Estimates for ideal, clean interfaces

Crystal; Theory; Remark; Work per unit area to separate the interface into two free surfaces [J/m^2]
hexagonal technetium(101̄0)/tetragonal Ba₂Nb₅O₉(001); ML-estimated r2SCAN+rVV10; -; 2.23
cubic ruthenium aluminide (100)/monoclinic Pd₇Se₂(101̄); ML-estimated r2SCAN+rVV10; -; 3.93
orthorhombic Pd₃B(110)/scheelite zirconium germanate (001); ML-estimated r2SCAN+rVV10; this method failed a lab check: work of separation; 1.34
orthorhombic sodium tetrafluoroaluminate (010)/monoclinic Mg₃P₂O₈(011); ML-estimated r2SCAN+rVV10; -; 0.48